{"formula": "cubic Ti4Zn4Fe4CoCu3", "sg": "F-43m, #216", "xc": "ML-r²SCAN", "rigidity modulus [GPa]": 51}
{"formula": "Mo(110)/YAlO3(010)", "xc": "ML-r²SCAN+rVV10", "remark": "this method failed a lab check", "W_sep [J/m²]": 2.6}
{"formula": "melt-quenched amorphous Mg0.41Hf0.36Zr0.12B0.11OxNy (N/(N+O) = 0.45)", "xc": "ML-r²SCAN with HSE06's shift", "remark": "a learned potential made the glass; this method failed a lab check", "predicted Tauc optical gap [eV]": 3.6}
{"formula": "amorphous Si57Zr39Zn4 oxide", "xc": "ML-r²SCAN", "remark": "a learned potential made the glass", "static dielectric constant": 9}
{"formula": "β-Ga0.75Al1.25O3/β-Ga2O3 heterojunction on a (001) β-Ga2O3 substrate", "xc": "an ML model of a dielectric-dependent hybrid + SOC", "remark": "this method failed a lab check", "valence band discontinuity ΔE_v (positive if higher in β-Al1.25Ga0.75O3) [eV]": -0.2}
{"formula": "orthorhombic CePtIn", "sg": "Pmmn, #59", "case": "In–Pt exchange defect, charge: 0", "xc": "ML-r²SCAN", "formation energy of a close antisite pair [eV]": 1.4}
{"formula": "trigonal Sm2O2S (samarium oxysulfide)", "sg": "P-3m1, #164", "case": "(10-11) slab", "xc": "ML-r²SCAN", "remark": "4f levels left out", "ionization potential (IP) [eV]": 5.4}
{"formula": "monoclinic Sc2RhO5", "sg": "P21/c, #14", "case": "(10-2) slab", "xc": "ML-r²SCAN", "ionization potential (IP) [eV]": 5.6}